orthorhombic CaMgSe2 (Pmn21, no. 31), Mg vacancy (V_Mg); ML-HSE06 (remark: further charges may be stable); E(0/−) - E_VBM: 0.92 eV
tetragonal TiCu2K2S4 (P42/mcm, no. 132), Co-for-Ti substitution (Co_Ti); ML-r²SCAN+rVV10 with HSE06 band edges (remark: further charges may be stable); E(0/−) - E_VBM: 1.20 eV
tetragonal InCd2NaSe4 (I-42m, no. 121), Mg-for-In substitution (Mg_In); ML-r²SCAN+rVV10 with HSE06 band edges (remark: further charges may be stable); E(0/−) - E_VBM: 0.32 eV
Ag2CdSnSe2S2 (Fmm2), N on Se's site; ML-r²SCAN+rVV10 with HSE06 band edges (remark: further charges may be stable); E(0/−) - E_VBM: 0.45 eV
cubic AlP (F-43m, no. 216), Li-for-Al substitution (Li_Al); ML-r²SCAN with HSE06 band edges (remark: further charges may be stable); E(0/−) - E_VBM: 0.63 eV
tetragonal InO (I4/mmm, no. 139), N-for-O substitution (N_O); ML-r²SCAN with HSE06 band edges (remark: further charges may be stable); E(0/−) - E_VBM: 0.62 eV
FrK3Se2 (Pmc21), Br on Se's site; ML-DD-RSH-CAM (remark: further charges may be stable); E(0/−) - E_VBM: 4.17 eV
HfSe3 (P21/m), N on Se's site; ML-HSE06 (remark: further charges may be stable); E(0/−) - E_VBM: 0.40 eV